Machine-learning estimates for known or invented materials (not calculations)

## NaLiMo2O7 (R-3m)
ML-r2SCAN shifted to the HSE06 gap results
refractive index at long wavelengths: 1.92

## NaTlCuBr₃ (P2₁/m, No. 11)
ML-r2SCAN+rVV10 shifted to the HSE06 gap results
refractive index at long wavelengths: 1.99

## Y₆Cd₂HgSe₁₂ (P-1, No. 2)
ML-r2SCAN shifted to the HSE06 gap results
refractive index at long wavelengths: 2.68

## KAgPu2Br8 (P2/m)
ML-r2SCAN+rVV10 shifted to the HSE06 gap results
refractive index at long wavelengths: 1.81

## Ba5SrUGeO7 (Imma)
ML-r2SCAN shifted to the HSE06 gap results
refractive index at long wavelengths: 2.54

## RbLi₃Pb₂O₆ (C2/m, No. 12)
ML-r2SCAN shifted to the HSE06 gap results
refractive index at long wavelengths: 2.01

## ZnRu₃Br₈ (C222, No. 21)
ML-r2SCAN+U shifted to the HSE06 gap results
refractive index at long wavelengths: 2.37

## ordered Mg₀.₇₅Zn₀.₂₅S (P-43m, No. 215)
ML-r2SCAN+rVV10 shifted to the HSE06 gap results
refractive index at long wavelengths: 2.03

## Fr₂MnBr₄ (P2₁/m, No. 11)
ML-r2SCAN+U+rVV10 shifted to the HSE06 gap results
refractive index at long wavelengths: 1.73

## BiInF₆ (R-3, No. 148)
ML-r2SCAN+U shifted to the HSE06 gap results
refractive index at long wavelengths: 1.573

## MgInCrS4 (Imma)
ML-r2SCAN shifted to the HSE06 gap results
refractive index at long wavelengths: 2.49

## Si(HPO4)2 (P1)
ML-r2SCAN+rVV10 shifted to the HSE06 gap results
refractive index at long wavelengths: 1.543